Machine-learning estimates, not calculations

Task: estimate the ML-estimated DFT-HSE06 result for La on Si's site next to P on Si's site in HfSiO4 [I41/amd].
Answer: binding energy of the complex ($\mathrm{La_{Si}}^{+}$ + $\mathrm{P_{Si}}^{+}$ ⇌ ($\mathrm{La_{Si}}$-$\mathrm{P_{Si}}$)$^{2+}$, > 0 is attractive) 0.07 eV

Q: What does ML-DFT-HSE06 give for the $\mathrm{In_{Ca}}$–$\mathrm{F_{i}}$ complex in fluorite CaF$_2$?
A: The binding energy of the complex (neutral defects, > 0 is attractive) is 6.5 eV.

Q: What does surrogate DFT-HSE06 give for the $\mathrm{Na_{Ga}}$–$\mathrm{Co_{i}}$ complex in InGaZnO$_4$ [P2/m] (an ordered alloy) (remark: shallow levels aren't counted)?
A: The (+/0) charge transition level above the VBM is 1.12 eV.

Q: What does ML-DFT-HSE06 give for a pair made of a substitutional hydrogen impurity at the carbon site and a vanadium interstitial in 4H-SiC?
A: The binding energy of the complex ($\mathrm{H_{C}}^{-}$ + $\mathrm{vanadium_{i}}^{+}$ ⇌ ($\mathrm{H_{C}}$-$\mathrm{vanadium_{i}}$)$^{0}$, > 0 is attractive) is 3.46 eV.

Q: What does ML-estimated DFT-HSE06 give for the $\mathrm{As_{Hf}}$–$\mathrm{O_{i}}$ complex in m-HfO$_2$?
A: The binding energy of the complex ($\mathrm{As_{Hf}}^{+}$ + $\mathrm{O_{i}}^{2-}$ ⇌ ($\mathrm{As_{Hf}}$-$\mathrm{O_{i}}$)$^{-}$, > 0 is attractive) is 1.02 eV.

Q: What does ML-predicted DFT-HSE06 give for interstitial Co next to interstitial N in diamond cubic Si [Fd-3m] (remark: shallow levels aren't counted)?
A: The (+/0) charge transition level above the VBM is 0.19 eV.

Task: estimate the ML-predicted DFT-HSE06 result for Sn on Ga's site next to interstitial Cu in zinc-blende GaAs [F-43m].
Answer: binding energy of the complex ($\mathrm{Sn_{Ga}}^{+}$ + $\mathrm{Cu_{i}}^{+}$ ⇌ ($\mathrm{Sn_{Ga}}$-$\mathrm{Cu_{i}}$)$^{2+}$, > 0 is attractive) -0.27 eV

Q: What does ML-estimated DFT-HSE06 give for the $\mathrm{Al_{Ga}}$–$\mathrm{Y_{Ga}}$ complex in α-GaN?
A: The binding energy of the complex ($\mathrm{Al_{Ga}}^{0}$ + $\mathrm{Y_{Ga}}^{0}$ ⇌ ($\mathrm{Al_{Ga}}$-$\mathrm{Y_{Ga}}$)$^{0}$, > 0 is attractive) is 0.03 eV.

Task: estimate the ML-predicted DFT-HSE06 result for I on O's site next to interstitial Mn in β-Ga2O3 [C2/m].
Answer: binding energy of the complex ($\mathrm{I_{O}}^{+}$ + $\mathrm{Mn_{i}}^{3+}$ ⇌ ($\mathrm{I_{O}}$-$\mathrm{Mn_{i}}$)$^{4+}$, > 0 is attractive) -1.23 eV

Task: estimate the surrogate DFT-HSE06 result for the $\mathrm{F_{O}}$–$\mathrm{Te_{O}}$ complex in ceria (CeO$_2$).
Answer: binding energy of the complex ($\mathrm{F_{O}}^{+}$ + $\mathrm{Te_{O}}^{4+}$ ⇌ ($\mathrm{F_{O}}$-$\mathrm{Te_{O}}$)$^{5+}$, > 0 is attractive) -0.11 eV

Q: What does surrogate DFT-HSE06 give for the $\mathrm{Al_{Zr}}$–$\mathrm{V_{Zr}}$ complex in ordered Hf$_{0.5}$Zr$_{0.5}$O$_2$ [Pc] (an ordered alloy)?
A: The binding energy of the complex ($\mathrm{Al_{Zr}}^{-}$ + $\mathrm{V_{Zr}}^{4-}$ ⇌ ($\mathrm{Al_{Zr}}$-$\mathrm{V_{Zr}}$)$^{5-}$, > 0 is attractive) is 0.06 eV.

Q: What does estimated DFT-HSE06 give for W migration by the interstitial mechanism in YOF [R-3m] (rhombohedral, charge +2)?
A: The migration barrier is 1.65 eV.

Q: What does estimated DFT-HSE06 give for Se migration by the interstitial mechanism in InP [F-43m] (zinc-blende, charge 0)?
A: The migration barrier is 0.94 eV.

Task: estimate the estimated DFT-HSE06 result for the $\mathrm{S_{O}}$–$\mathrm{Sn_{Zn}}$ complex in wurtzite ZnO.
Answer: binding energy of the complex (neutral defects, > 0 is attractive) -0.01 eV

Q: What does ML-predicted DFT-HSE06 give for Ge on Al's site next to Si on Al's site in zinc-blende AlAs [F-43m] (remark: shallow levels aren't counted)?
A: The (+/0) charge transition level above the VBM is 2.02 eV.

Task: estimate the ML-estimated DFT-r2SCAN result for migration of the nitrogen interstitial in α-quartz SiO$_2$ (triply positive).
Answer: migration barrier 1.28 eV